Task: estimate the ML-r²SCAN+rVV10 with HSE06 band edges result for Os(0001) on a ZnTiO3(10−14) substrate.
Answer: electron barrier 1.6 eV

Task: estimate the ML-r²SCAN result for a neutral H vacancy in CaBr2·2H2O [C2/m, No. 12] (H-rich).
Answer: defect formation energy 2.9 eV

Q: What does ML-r²SCAN give for Sc2AlGe [Amm2]?
A: The energy of formation is -0.7 eV/atom.

Task: estimate the ML-r²SCAN+rVV10 with HSE06 band edges result for a film of In(101) [I4/mmm] on RbHoO2(0001) [R-3m] (remark: this method failed a lab check; 4f levels left out).
Answer: electron barrier 4.3 eV

Q: What does ML-r²SCAN give for the (001) surface of Ti3ZnMo4 [Pmmm]?
A: The work function is 4.3 eV.

Task: estimate the ML-r²SCAN+U and HSE06 result for BaIn2P4O14 [C2/c, No. 15].
Answer: static permittivity 8

Task: estimate the ML-r²SCAN+rVV10 result for amorphous silicon aluminum boron oxynitride (Si0.66Al0.23B0.11O0.877N0.635) (remark: a learned potential made the glass).
Answer: Young's modulus 144 GPa

Q: What does ML-HSE06 give for a-O0.62Si0.31Sb0.07 (remark: a learned potential made the glass)?
A: The predicted gap without tail states is 4.9 eV.

Task: estimate the ML-HSE06 result for SnAuF3 [P3, No. 143].
Answer: predicted band gap 0.2 eV

Task: estimate the ML-HSE06 + spin-orbit coupling result for the GaAsSb (Sb fraction 0.8125)/In0.625Al0.375As0.875P0.125 interface (substrate: GaAs(001)) (remark: this method failed a lab check).
Answer: hole barrier from the first layer into the second 1.0 eV

Q: What does an ML model of the study of adsorption in HSE06 (starting from r²SCAN's structures) give for a (001)-oriented Ag3As2O8 surface [P1, No. 1]?
A: The adsorption energy of OH by HSE06 is 1.7 eV.

Q: What does ML-r²SCAN and r²SCAN+rVV10 give for Mg(HSeO3)2·2H2O [P2_1/c, No. 14]?
A: The electronic permittivity is 2.7.

Q: What does ML-r²SCAN with HSE06 band edges give for a S vacancy in Al4Cd4Sb3Ir3S13 [C2, No. 5] (in the growth that favours it most) (remark: further charges may be stable)?
A: The formation energy with Fermi level in mid gap is 1.8 eV.

Q: What does ML-r²SCAN+D3 give for a-S0.79Si0.21 (remark: a learned potential made the glass)?
A: The predicted gap without tail states is 2.8 eV.

Q: What does ML-HSE06 give for Cu3Sr9Se7O21 [P4/nmm, No. 129]?
A: The predicted band gap is 0.1 eV.

Task: estimate the ML-r²SCAN+rVV10 result for the (100) surface of TaSe4 [P4/ncc].
Answer: surface energy 0.2 J/m2